# Predictions of a model fitted to DFT for real and hypothetical materials

CuPd(110) bonded to LaInO3(010) (orthorhombic perovskite structure) by ML-r2SCAN+rVV10 with HSE06 band edges => electron injection barrier 2.35 eV